The numbers that follow are not calculations or measurements: all are machine-learned estimates of what the specified method would give. Some random noise has been added.

For interstitial Cu where Ca (fcc) meets Si(001) (remark: an idealized interface), we find the ML-estimated r2SCAN interface segregation energy (referenced to the dopant inside the semiconductor, negative if the best interface site attracts it) to be about -1.7 eV.
The relaxed work of separation obtained with ML-estimated r2SCAN+rVV10 for Sn(100) on Nb2O5(111) (B-type pentoxide structure) with an amount of Zr equivalent to 0.60 ML where the two meet (remark: this method failed a lab check: a work of adhesion's change between two substrates) is about 1.2 J/m2.
The ML-estimated r2SCAN+rVV10 functional places the relaxed film-substrate work of separation for the K(110)/TiAl-ended Ti3AlC(001) (antiperovskite structure) junction incorporating 8.7 atoms/nm² of Mg (remark: this method has passed no lab check, and failed one on pairs that react) at 0.56 J/m².
With exchange and correlation described by ML-estimated HSE06, the complex binding energy (sum of the two neutral formation energies minus that of the neutral pair) for the nearest-neighbour pair of an empty Al lattice site and a single Cu atom replacing La in rhombohedral LaAlO3 is -0.11 eV.
In this work, the pair binding energy (energy of the isolated neutral defects minus that of the neutral pair) for a vacancy on the Si sublattice next to substitutional Co on the Si site in Si (Fd-3m) at the ML-estimated HSE06 level is 2.20 eV.
Property: segregation energy (energy change on moving the dopant from inside the semiconductor to its most stable interface site); system: Er5Si3 on SiGe(001) with an extra Sc atom between lattice sites at the interface (remark: an idealized interface); ML-estimated r2SCAN value: about -2.84 eV.
When the nearest-neighbour pair of the Cd vacancy and Se substituting for Te in CdTe is treated with ML-estimated HSE06, the defect-pair binding energy (all species neutral, positive for attraction) is -0.3 eV.
The binding energy (separated minus paired, all defects neutral) obtained with ML-estimated HSE06 for a pair of adjacent defects in Si (Fd-3m) comprising an interstitial B atom and a single In atom replacing Si is 2.0 eV.
The value we adopt for the ML-estimated HSE06 complex binding energy (sum of the two neutral formation energies minus that of the neutral pair) of Si containing W at an interstitial site and Ga substituting for Si as nearest neighbours is 1.5 eV.
Entry for an extra W atom between lattice sites at the Ge(111) face beneath a layer of ZrSi2 (remark: an idealized interface): ML-estimated r2SCAN energy of segregation (dopant at the optimal interface site minus dopant in the semiconductor) = about -2.8 eV.
The short answer is that the ML-estimated r2SCAN interface segregation energy for B at an interstitial site where Pd meets Si(001) (remark: an idealized interface) is -2.5 eV.
For the pair stabilization energy (energy saved by combining two neutral defects into a neutral complex) for one F atom in an interstitial position adjacent to an interstitial Cr atom in CeO2 (Fm-3m), the ML-estimated HSE06 value is 2.7 eV.
For the Bi(0001)/Sc-ended aluminium diboride-type ScB2(0001) boundary decorated with 9.9e14 S atoms per square centimetre (remark: this method has passed no lab check, and failed one on pairs that react), we find the ML-estimated r2SCAN+rVV10 relaxed separation work (lower of the values for leaving the impurity on the film or on the substrate) to be about 0.5 J/m2.
When substitutional As on the Si site at the interface that Si(001) forms with WC (WC type) (remark: an idealized interface) is treated with ML-estimated r2SCAN, the dopant segregation energy (best interface site relative to the semiconductor interior, negative if the interface is preferred) is -0.25 eV.
The pair dissociation energy (energy needed to split the neutral pair into isolated neutral defects) for a defect pair in SiGe with O on the Si sublattice next to substitutional Ca on the Ge site, according to ML-estimated HSE06, is 3.4 eV.
ML-estimated r2SCAN predicts the solute segregation energy (energy with the dopant at its preferred interface site less that with it in the semiconductor) for the Nb_i defect at the Ag/Ge(001) interface (remark: an idealized interface) to be -1.91 eV.
Note that the ML-estimated HSE06 defect-defect binding energy for the Sc_i defect and the Co interstitial on neighbouring sites in zinc-blende AlAs (remark: all defects neutral) is about 1.33 eV.
